Estimates, from a fitted model

Table. ML-estimated v_L [km·s⁻¹].
cubic LuNi0.96Rh0.04Sb (F-43m, no. 216) | 4.46
europium(III) bromide | 2.64
Zr2FeC | 5.9
TiIrO | 5.6
Cs3DyBr6 | 2.28
Ba0.92Ni4Sb10.3Si1.7 | 4.33
Sr4Au3 | 2.65
BGeTe3 | 2.97
Ce0.12Y0.88 | 3.84
Au3GeSi2 | 3.61
ZrFeW | 4.89
CuRuSeO | 4.57
Ni5H8C2 | 6.2
indium(III) chloride | 2.77
SrSe0.7S0.3 | 4.53
LiCa2 | 4.39
SnCoSb | 4.68